Estimates for ideal, clean interfaces

{"formula": "Mo5Si3(110)/Ti(10-10)", "xc": "ML-estimated r2SCAN+rVV10", "work per unit area to separate the interface into two free surfaces [J/m2]": 5}
{"formula": "Fm-3m Co(111) on P21/c MoO2(010)", "xc": "ML-estimated r2SCAN+rVV10", "work per unit area to separate the interface into two free surfaces [J/m2]": 2}
{"formula": "CuAu3(100)/CoGa(110)", "xc": "ML-estimated r2SCAN+rVV10", "work per unit area to separate the interface into two free surfaces [J/m2]": 2.9}
{"formula": "Pnma CaTiO3(100) on P-4m2 InGaSb2(100) [zincblende (110)]", "xc": "ML-estimated r2SCAN+rVV10", "work per unit area to separate the interface into two free surfaces [J/m2]": 0.5}
{"formula": "Zr(0001) in contact with β-NaFeO2-structured LiGaO2(100)", "xc": "ML-estimated r2SCAN+rVV10", "remark": "this method failed a lab check: a work of adhesion's change between two substrates", "reversible work per unit area to separate the interface into two free surfaces [J/m2]": 2.8}
{"formula": "tetragonal MoO2(001)/Nb4N5(001)", "xc": "ML-estimated r2SCAN+rVV10", "work per unit area to separate the interface into two free surfaces [J/m2]": 2.4}
{"formula": "hexagonal MoTe2(0001)/BiPO4(10-10)", "xc": "ML-estimated r2SCAN+rVV10", "work per unit area to separate the interface into two free surfaces [J/m2]": 0.1}
{"formula": "Au(111) in contact with TiAl-terminated antiperovskite-structured Ti3AlC(111)", "xc": "ML-estimated r2SCAN+rVV10", "remark": "this method has passed no lab check, and failed one on pairs that react", "reversible work per unit area to separate the interface into two free surfaces [J/m2]": 3.5}
{"formula": "YGa2(10-11)/Ru2Si(001)", "xc": "ML-estimated r2SCAN+rVV10", "work per unit area to separate the interface into two free surfaces [J/m2]": 3.3}
{"formula": "MgB2(10-11)/Pt3Ge(211)", "xc": "ML-estimated r2SCAN+rVV10", "work per unit area to separate the interface into two free surfaces [J/m2]": 3}
{"formula": "SrAgP(0001)/CdCl2(0001)", "xc": "ML-estimated r2SCAN+rVV10", "work per unit area to separate the interface into two free surfaces [J/m2]": 0.6}
{"formula": "Pa-3 CuS2(110) on Pm-3m Ni3Si(110)", "xc": "ML-estimated r2SCAN+rVV10", "work per unit area to separate the interface into two free surfaces [J/m2]": 3.2}
{"formula": "Pm-3m ScAl3(100) on I4/mmm WSi2(001)", "xc": "ML-estimated r2SCAN+rVV10", "work per unit area to separate the interface into two free surfaces [J/m2]": 2.8}
{"formula": "Pt2Si(112)/Pb2ZrTiO6(110) [perovskite (100)]", "xc": "ML-estimated r2SCAN+rVV10", "remark": "this method failed a lab check: work of separation", "work per unit area to separate the interface into two free surfaces [J/m2]": 1.2}
{"formula": "Pb(111) in contact with rock salt-structured ZrC(110)", "xc": "ML-estimated r2SCAN+rVV10", "remark": "this method has passed no lab check, and failed one on pairs that react", "reversible work per unit area to separate the interface into two free surfaces [J/m2]": 2.2}
{"formula": "YB2(10-11)/TiW(100) [bcc (100)]", "xc": "ML-estimated r2SCAN+rVV10", "work per unit area to separate the interface into two free surfaces [J/m2]": 3.4}
{"formula": "WC(10-11)/hexagonal CdSe(11-20)", "xc": "ML-estimated r2SCAN+rVV10", "remark": "this method failed a lab check: work of separation", "work per unit area to separate the interface into two free surfaces [J/m2]": 1.9}
{"formula": "I4/mcm Hf2Si(211) on I4/mmm TiAl3(101)", "xc": "ML-estimated r2SCAN+rVV10", "work per unit area to separate the interface into two free surfaces [J/m2]": 3.4}
{"formula": "HgF2(110)/LiBr(100)", "xc": "ML-estimated r2SCAN+rVV10", "work per unit area to separate the interface into two free surfaces [J/m2]": 0.9}
{"formula": "PtCoO2(11-20)/hexagonal Co(10-10)", "xc": "ML-estimated r2SCAN+rVV10", "work per unit area to separate the interface into two free surfaces [J/m2]": 2.9}
{"formula": "GdScO3(100)/LaCrO3(100)", "xc": "ML-estimated r2SCAN+rVV10", "work per unit area to separate the interface into two free surfaces [J/m2]": 3.4}
{"formula": "MnGa(001)/TiO2(101) [I4_1/amd]", "xc": "ML-estimated r2SCAN+rVV10", "remark": "this method failed a lab check: work of separation", "work per unit area to separate the interface into two free surfaces [J/m2]": 1.9}
{"formula": "Cr3C2(001)/RbO(001)", "xc": "ML-estimated r2SCAN+rVV10", "remark": "this method failed a lab check: work of separation", "work per unit area to separate the interface into two free surfaces [J/m2]": 0.5}
{"formula": "I-42d CuInS2(101) on Pm-3m PbTiO3(110)", "xc": "ML-estimated r2SCAN+rVV10", "work per unit area to separate the interface into two free surfaces [J/m2]": 0.7}
{"formula": "TiAl(101) in contact with N-terminated antiperovskite-structured Ti3AlN(001)", "xc": "ML-estimated r2SCAN+rVV10", "remark": "this method has passed no lab check, and failed one on pairs that react", "reversible work per unit area to separate the interface into two free surfaces [J/m2]": 3.1}
{"formula": "FeNi3(100)/FeP2(101)", "xc": "ML-estimated r2SCAN+rVV10", "remark": "this method failed a lab check: work of separation", "work per unit area to separate the interface into two free surfaces [J/m2]": 4.1}
{"formula": "PdSb2(111)/RuTe2(111)", "xc": "ML-estimated r2SCAN+rVV10", "remark": "this method failed a lab check: work of separation", "work per unit area to separate the interface into two free surfaces [J/m2]": 1.9}
{"formula": "V3B4(110)/SrSn(010)", "xc": "ML-estimated r2SCAN+rVV10", "work per unit area to separate the interface into two free surfaces [J/m2]": 1.5}
{"formula": "Ta2Si(101)/tetragonal BaTiO3(210)", "xc": "ML-estimated r2SCAN+rVV10", "remark": "this method failed a lab check: work of separation", "work per unit area to separate the interface into two free surfaces [J/m2]": 2.3}
{"formula": "Ru(0001)/CaCd2As2(0001)", "xc": "ML-estimated r2SCAN+rVV10", "remark": "this method failed a lab check: work of separation", "work per unit area to separate the interface into two free surfaces [J/m2]": 2}
{"formula": "Pm-3n W(100) on P4/nmm TaMoN(001)", "xc": "ML-estimated r2SCAN+rVV10", "work per unit area to separate the interface into two free surfaces [J/m2]": 3.2}
{"formula": "Fm-3m Pd(100) on Pnma Ni2Ge(001)", "xc": "ML-estimated r2SCAN+rVV10", "work per unit area to separate the interface into two free surfaces [J/m2]": 3.6}